{"compound": "Au4Mg4Y3", "space_group": "No. 71", "method": "ML-DFT (r2SCAN)", "universal anisotropy factor A_U": 2.26}
{"compound": "Be4Au3", "space_group": "No. 148", "method": "ML-DFT (r2SCAN)", "universal anisotropy factor A_U": 1.58}
{"compound": "Ni3CaP", "space_group": "No. 99", "method": "ML-DFT (r2SCAN)", "universal anisotropy factor A_U": 0.30}
{"compound": "CsPuTiTe5", "space_group": "Pmma", "method": "ML-r²SCAN+rVV10", "universal anisotropy factor A_U": 0.77}
{"compound": "Ga5Sc2", "space_group": "No. 12", "method": "ML-DFT (r2SCAN)", "universal anisotropy factor A_U": 0.39}
{"compound": "YTi2S4", "space_group": "C2/m", "method": "ML-DFT (r2SCAN)", "universal anisotropy factor A_U": 0.44}
{"compound": "Al4CaSi", "space_group": "No. 187", "method": "ML-DFT (r2SCAN)", "universal anisotropy factor A_U": 0.40}
{"compound": "Cd2Pr", "space_group": "No. 191", "method": "ML-DFT (r2SCAN)", "universal anisotropy factor A_U": 0.70}
{"compound": "CoSeWO6", "space_group": "No. 102", "method": "ML-r²SCAN+U", "universal anisotropy factor A_U": 2.02}
{"compound": "SrRbPO4", "space_group": "No. 62", "method": "ML-DFT (r2SCAN)", "universal anisotropy factor A_U": 0.29}
{"compound": "Cu2ThP2", "space_group": "No. 164", "method": "ML-r²SCAN+rVV10", "universal anisotropy factor A_U": 1.72}
{"compound": "Al2PdRuBa", "space_group": "No. 119", "method": "ML-DFT (r2SCAN)", "universal anisotropy factor A_U": 1.03}
{"compound": "Sc3Co2B2N3", "space_group": "I4/mmm", "method": "ML-DFT (r2SCAN)", "universal anisotropy factor A_U": 0.124}
{"compound": "SnH11C11SeN2", "space_group": "No. 4", "method": "ML-r²SCAN+rVV10", "universal anisotropy factor A_U": 2.56}
{"compound": "TaBr5", "space_group": "C2/m", "method": "ML-r²SCAN+rVV10", "universal anisotropy factor A_U": 1.98}
{"compound": "ZnSrSe2", "space_group": "No. 31", "method": "ML-r²SCAN+rVV10", "universal anisotropy factor A_U": 0.86}